Learned estimates of DFT results for possibly hypothetical materials (not calculations):

Within ML-r2SCAN+rVV10, NpReHgPdCl12 (P213) is found to have a mean electron effective mass of 14.6 electron masses.

CdNiFe4O8 (R3m) was studied in ML-r2SCAN+U, where its mean electron effective mass equals 2.58 electron masses.

Within ML-r2SCAN+U, Ga2Ni3AgF15 (P42/nmc) is found to have a mean electron effective mass of 3.8 electron masses.

Within ML-r2SCAN, La2Zr2O7 (C2/m) is found to have a mean electron effective mass of 0.58 electron masses.

triclinic ZnIn2Se2S2 (P-1) was studied in ML-r2SCAN+rVV10, where its mean electron effective mass equals 0.196 electron masses.

monoclinic Ba3As14 (P21/c) was studied in ML-r2SCAN+rVV10, where its mean electron effective mass equals 0.86 electron masses.

monoclinic CH6ZnCl3P (Pc) was studied in ML-r2SCAN+rVV10, where its mean electron effective mass equals 0.70 electron masses.

Within ML-r2SCAN, trigonal TiPuGeO6 (P-31c) is found to have a mean electron effective mass of 8.2 electron masses.